monoclinic CsBaNbTe$_{4}$ (P2$_{1}$/m) was studied in ML-DFT (r2SCAN), where its crystal density equals 4.83 g cm⁻³.
monoclinic Zn$_{3}$Te$_{2}$S (Cc) was studied in ML-r2SCANh, where its crystal density equals 5.29 g cm⁻³.
Within ML-r2SCAN+rVV10, BaRaMgAsCl3 (P-3m1) is found to have a crystal density of 4.25 g cm⁻³.
Within ML-DFT (r2SCAN), tetragonal Ca$_{4}$MgO$_{5}$ (I4/m) is found to have a crystal density of 3.40 g cm⁻³.